Estimated by a model fitted to DFT

According to ML-HSE06 hybrid DFT, B on Hf's site next to Zn on Zr's site in HfZrO4 in Pc (an ordered alloy) has a binding energy (energy cost of separating the pair) for neutral defects of 1.27 eV.
At the ML-HSE06 hybrid DFT level, Si on O's site next to Zr on In's site in bixbyite In2O3 in Ia-3 shows a binding energy (energy cost of separating the pair) for Si_O^0 + Zr_In^+ → (Si_O–Zr_In)^+ of 0.13 eV.
According to ML-HSE06 hybrid DFT, Ag on Si's site next to a vacancy of O in alpha-quartz SiO2 in P3221 has a binding energy (energy cost of separating the pair) for Ag_Si^2- + V_O^0 → (Ag_Si–V_O)^2- of 3.34 eV.
According to ML-HSE06 hybrid DFT, the K-P pair (K_i–P_Si) in beta-silicon nitride has a binding energy (energy cost of separating the pair) for P_Si^+ + K_i^+ → (P_Si–K_i)^2+ of -0.58 eV.
According to ML-HSE06 hybrid DFT, the Ni-B pair (Ni_i–B_Al) in w-aluminum nitride (remark: shallow levels aren't counted) has a charge-state transition level (2+/+) under the CBM of 4.16 eV.
At the ML-HSE06 hybrid DFT level, As on Al's site next to As on O's site in alpha-Al2O3 in R-3c shows a binding energy (energy cost of separating the pair) for As_Al^2+ + As_O^2+ → (As_Al–As_O)^4+ of -0.32 eV.
According to ML-HSE06 hybrid DFT, the Be-O pair (Be_i–O_N) in wurtzite gallium nitride in P63mc has a binding energy (energy cost of separating the pair) for O_N^+ + Be_i^2+ → (O_N–Be_i)^3+ of -1.23 eV.
According to ML-predicted HSE06 hybrid DFT, Si on Sn's site next to interstitial H in alpha-SnO in P4/nmm has a binding energy (energy cost of separating the pair) for Fermi energy at mid-gap of 0.44 eV.
According to estimated HSE06 hybrid DFT, P on O's site next to Ti on Ge's site in α-quartz GeO2 in P3121 (remark: shallow levels aren't counted) has an acceptor ionization energy (0/-) of 3.52 eV.
According to surrogate HSE06 hybrid DFT, interstitial Cu next to interstitial Li in HfO2 in Pca21 (remark: shallow levels aren't counted) has a charge-state transition level (0/2-) referenced to the VBM of 5.52 eV.
According to ML-HSE06 hybrid DFT, O on Si's site next to interstitial Li in 4H-SiC in P63mc (remark: shallow levels aren't counted) has a charge-state transition level (+/0) referenced to the VBM of 2.07 eV.
At the estimated HSE06 hybrid DFT level, the Na-Al pair (Na_Mo–Al_Mo) in 2H-molybdenum disulfide shows a binding energy (energy cost of separating the pair) for neutral defects of 1.05 eV.
At the surrogate HSE06 hybrid DFT level, the K-Be pair (K_i–Be_i) in zincblende SiGe (ordered alloy phase) shows a binding energy (energy cost of separating the pair) for Fermi energy at the valence band edge of -0.4 eV.
At the surrogate HSE06 hybrid DFT level, Hf migration by the interstitial mechanism in WS2 in P63/mmc (bulk 2H, charge 0) shows a migration barrier of 1.52 eV.
According to ML-estimated HSE06 hybrid DFT, the Ni-S pair (Ni_i–S_Si) in silicon-I has a binding energy (energy cost of separating the pair) for Fermi energy at the valence band edge of 0.05 eV.
At the ML-predicted HSE06 hybrid DFT level, C on In's site next to Si on In's site in zinc-blende InP in F-43m (remark: shallow levels aren't counted) shows a charge-state transition level (2+/0) referenced to the VBM of 1.03 eV.